Values estimated by a neural network for possibly hypothetical materials

When the junction between In0.625Ga0.375As0.9375P0.0625 and Al0.9375Ga0.0625As0.5P0.5 (substrate: InP(001)) is calculated with ML-HSE06 + spin-orbit coupling (remark: this method failed a lab check), the electron barrier from the first layer into the second is 0.5 eV. When ZrTiAl [Amm2] is calculated with ML-DFT-r2SCAN, the formation energy is -0.4 eV per atom. When Zn5Fe8O16 [Pmn21] is calculated with ML-r2SCAN+U, the mean electron effective mass is 6 electron masses. We ran ML-DFT-HSE06 on a missing S atom (VS) in NaBaAsS3 [P-3] (remark: further charges may be stable) and found that its transition level above valence band (0/-1) is 2.7 eV. We ran ML-r2SCAN+rVV10 on Bi3PS6 [P21/m] (remark: without LO-TO splitting) and found that its highest zone-center phonon frequency is 476 cm⁻¹. When a-TiZrLaOx (Ti:Zr:La = 46:41:13) is calculated with ML-r2SCAN+rVV10 (remark: a learned potential made the glass), the Young's modulus is 122 GPa. When Sc14In17P24Pd17 [Pmm2] is calculated with ML-DFT-r2SCAN, the bulk modulus is 101 GPa. When Ra3H4F2 [Pnma] is calculated with ML-DFT-r2SCAN, the mean electron effective mass is 0.9 electron masses.